Surrogate-model predictions

ML-estimated DFT-HSE06 predicts that a complex of Y on the C site and B on the Si site (Y(C)–B(Si)) in 4H-carborundum (space group No. 186) has a binding energy (positive if they attract) (Fermi level at the valence band's top) of 3.04 eV. ML-predicted DFT-HSE06 predicts that a complex of S on the O site and F on the O site (S(O)–F(O)) in magnesium monoxide (MgO) has a binding energy (positive if they attract) (Fermi level at the conduction band's bottom) of 0.19 eV. ML-DFT-HSE06 predicts that Mo on Zr's site next to S on O's site in monoclinic ZrO2 (space group P21/c) (remark: shallow levels aren't counted) has a transition level above valence band (+1/0) of 3.16 eV. ML-estimated DFT-r2SCAN predicts that vacancy-mediated Se diffusion on the N sublattice in β-trisilicon tetranitride (+2 charge state) has a migration barrier of 5.16 eV. ML-predicted DFT-HSE06 gives Be on Zn's site next to interstitial Fe in zinc-blende ZnSe (space group F-43m) a binding energy (positive if they attract) (Be_Zn(0) + Fe_i(0) → Be_Zn–Fe_i(0)) of 0.18 eV. ML-predicted DFT-r2SCAN predicts that W migration by the interstitial mechanism in Cu2O (space group Pn-3m) (cuprite, charge +2) has a migration barrier of 1.08 eV. ML-estimated DFT-HSE06 predicts that Fe on Sc's site next to Mg on Sc's site in cubic Sc2O3 (space group Ia-3) (remark: shallow levels aren't counted) has a transition level above valence band (+1/0) of 0.81 eV. ML-estimated DFT-HSE06 predicts that a complex of W on the Hf site and Be on the Hf site (W(Hf)–Be(Hf)) in monoclinic hafnium dioxide has a binding energy (positive if they attract) (Be_Hf(-2) + W_Hf(+2) → Be_Hf–W_Hf(0)) of 1.43 eV. ML-predicted DFT-HSE06 predicts that a complex of Ni in an interstitial position and Te on the P site (Ni(i)–Te(P)) in gallium monophosphide (GaP) (remark: shallow levels aren't counted) has a transition level above valence band (+2/+1) of 0.09 eV. estimated DFT-HSE06 predicts that a complex of Fe in an interstitial position and a C interstitial (Fe(i)–C(i)) in diamond (carbon) has a binding energy (positive if they attract) (between neutral defects) of 4.52 eV. surrogate DFT-HSE06 gives a complex of F in an interstitial position and Be in an interstitial position (F(i)–Be(i)) in gallium mononitride (GaN) a binding energy (positive if they attract) (Fermi level at the valence band's top) of 0.16 eV. ML-estimated DFT-HSE06 gives a complex of Mg on the Hf site and In on the Zr site (Mg(Hf)–In(Zr)) in ordered Hf0.5Zr0.5O2 (space group No. 7) (an ordered alloy) a binding energy (positive if they attract) (In_Zr(-1) + Mg_Hf(0) → In_Zr–Mg_Hf(-1)) of 0.65 eV. ML-predicted DFT-r2SCAN gives As migration by the vacancy mechanism in YF3 (space group Pnma) (orthorhombic, on F's site, paired with a vacancy of F, charge -1) a migration barrier of 1.68 eV. surrogate DFT-HSE06 predicts that Fe on La's site next to Si on Al's site in rhombohedral LaAlO3 (space group R-3c) (remark: shallow levels aren't counted) has a transition level above valence band (+1/0) of 2.46 eV. ML-estimated DFT-HSE06 predicts that a complex of Re on the Mo site and Br on the S site (Re(Mo)–Br(S)) in 2H-molybdenum(IV) sulfide (space group No. 194) has a binding energy (positive if they attract) (Fermi level at mid-gap) of -0.33 eV. surrogate DFT-HSE06 gives a complex of Cu in an interstitial position and Cu in an interstitial position (Cu(i)–Cu(i)) in elemental silicon (Si) a binding energy (positive if they attract) (Cu_i(0) + Cu_i(0) → Cu_i–Cu_i(0)) of 0.63 eV. estimated DFT-HSE06 predicts that a complex of F on the S site and Cd on the Zn site (F(S)–Cd(Zn)) in cubic zinc(II) sulfide has a binding energy (positive if they attract) (Cd_Zn(0) + F_S(-1) → Cd_Zn–F_S(-1)) of 0.68 eV. ML-predicted DFT-HSE06 gives Ca on Sn's site next to interstitial Cl in rutile SnO2 (space group P42/mnm) a binding energy (positive if they attract) (Ca_Sn(0) + Cl_i(+1) → Ca_Sn–Cl_i(+1)) of 1.47 eV. ML-estimated DFT-r2SCAN gives vacancy-mediated Sn diffusion on the Zr sublattice in rock-salt zirconium(III) nitride a migration barrier of 3.43 eV. ML-DFT-HSE06 gives a complex of C in an interstitial position and Sb on the Ca site (C(i)–Sb(Ca)) in calcium difluoride (CaF2) (space group No. 225) a binding energy (positive if they attract) (Sb_Ca(+1) + C_i(+2) → Sb_Ca–C_i(+3)) of -0.4 eV. ML-predicted DFT-HSE06 gives a complex of Fe on the In site and C on the O site (Fe(In)–C(O)) in bixbyite indium sesquioxide a binding energy (positive if they attract) (between neutral defects) of 2.06 eV. ML-DFT-HSE06 gives vacancy-mediated Se diffusion on the O sublattice in α-quartz silicon(IV) oxide (+2 charge state) a migration barrier of 3.95 eV. surrogate DFT-r2SCAN predicts that P interstitial migration in cadmium(II) telluride (CdTe) (neutral) has a migration barrier of 0.66 eV. surrogate DFT-r2SCAN predicts that S migration by the interstitial mechanism in GaAs (space group F-43m) (zinc-blende, charge -2) has a migration barrier of 1 eV. ML-estimated DFT-HSE06 gives a complex of Cr in an interstitial position and a missing O atom (Cr(i)–v(O)) in monoclinic gallia a binding energy (positive if they attract) (v_O(+2) + Cr_i(+2) → v_O–Cr_i(+4)) of -0.96 eV. ML-DFT-HSE06 predicts that interstitial Fe next to interstitial O in wurtzite AlN (space group P63mc) (remark: shallow levels aren't counted) has a transition level above valence band (-1/-2) of 4.67 eV. ML-estimated DFT-HSE06 predicts that a complex of Na in an interstitial position and Fe on the Al site (Na(i)–Fe(Al)) in α-aluminium oxide (remark: shallow levels aren't counted) has a transition level above valence band (0/-1) of 6.79 eV. ML-estimated DFT-HSE06 gives a complex of Sn on the Al site and Si on the Al site (Sn(Al)–Si(Al)) in aluminium arsenide (AlAs) a binding energy (positive if they attract) (Si_Al(+1) + Sn_Al(+1) + 2 e⁻ → Si_Al–Sn_Al(0)) of -0.15 eV. ML-predicted DFT-HSE06 predicts that a complex of F on the P site and F on the P site (F(P)–F(P)) in indium monophosphide (InP) has a binding energy (positive if they attract) (Fermi level at mid-gap) of 0.55 eV. ML-predicted DFT-HSE06 gives a vacancy of Be next to interstitial Cu in wurtzite BeO (space group P63mc) a binding energy (positive if they attract) (Fermi level at the conduction band's bottom) of -0.42 eV. surrogate DFT-HSE06 gives a complex of Co in an interstitial position and Cl in an interstitial position (Co(i)–Cl(i)) in tetragonal strontium titanium oxide (remark: shallow levels aren't counted) a transition level below conduction band (+2/+1) of 1.22 eV. ML-estimated DFT-HSE06 gives a complex of O on the Si site and N on the Si site (O(Si)–N(Si)) in zinc-blende Si0.5Ge0.5 (an ordered alloy) a binding energy (positive if they attract) (N_Si(-1) + O_Si(0) → N_Si–O_Si(-1)) of 0.74 eV.